Estimates, from a fitted model

Table. ML-estimated electron effective mass m_e* [m₀].
KBeSb | 0.453
Ag0.85Cu0.15In5S8 | 0.196
Pr2Zn2TeO7 | 1.00
Rb2NaLiSeS | 0.299
AgAs5S5.6Se2.4 | 0.58
Bi3SeI7 | 0.442
Sb2Zn | 0.109
Zn2Si | 0.288
AlGaSb2 (F-43m, No. 216) | 0.107
RbSbHg | 0.0497
BiTeBr0.5Cl0.5 | 0.182
S0.9Se0.1 | 1.04
potassium germanium iodide (KGeI3) | 0.393
DyTeBiCl4 | 0.63
germanium carbide (GeC) | 0.376
K4CaP2 | 0.248
Zn0.6Mg0.4O | 0.333
Y2HgS4 (Fd-3m, No. 227) | 0.213
CaGa2GeP3 | 0.433
Br3N | 2.16